Estimates for ideal, clean interfaces

| Formula | Method | Remark | Work of separation [J/m^2] |
|---|---|---|---|
| ZnSe(110)/InP(100) | ML-r2SCAN+rVV10 | - | 0.69 |
| Fm-3m Al(110) on Fm-3m PtSn2(111) | ML-r2SCAN+rVV10 | - | 1.5 |
| NiSi(001)/SnO2(110) | ML-r2SCAN+rVV10 | this method failed a lab check: work of separation | 2.25 |
| P6/mmm SrPd5(0001) on R-3m PdCoO2(01-12) | ML-r2SCAN+rVV10 | - | 2.14 |
| LaGa2(10-12)/VN(100) | ML-r2SCAN+rVV10 | - | 1.51 |
| YB2(10−11)/Cu(001) interface | ML-r2SCAN+rVV10 | this method has passed no lab check, and failed one on pairs that react | 2.89 |
| Fm-3m Ir2P(100) on I4/mmm Rb2HgO2(001) | ML-r2SCAN+rVV10 | this method failed a lab check: work of separation | 1.42 |
| NiSi2(110)/Si(100) | ML-r2SCAN+rVV10 | this method failed a lab check: work of separation | 1.72 |